These calculated values have been blurred a little, so none is exact

{"formula": "2H-MoS2", "sg": "P63/mmc, No. 194", "case": "complex of a Cl-on-S substitution and a Nb-on-Mo substitution", "xc": "approximate HSE06", "Eb (positive means attraction) for Cl_S⁰ + Nb_Mo⁻¹ → (Cl_S-Nb_Mo)⁻¹ [eV]": 0.25}
{"formula": "monoclinic HfO4Zr", "sg": "Pc, No. 7", "case": "complex of an Al-on-Hf substitution and a W-on-Hf substitution, ordered alloy", "xc": "approximate HSE06", "remark": "some electrons of Al_Hf–W_Hf(-5) may be the host's own; Al_Hf–W_Hf(-5) may not be converged; some electrons of W_Hf(-4) may be the host's own", "Eb (positive means attraction) for Al_Hf⁻¹ + W_Hf⁻⁴ → (Al_Hf-W_Hf)⁻⁵ [eV]": -0.18}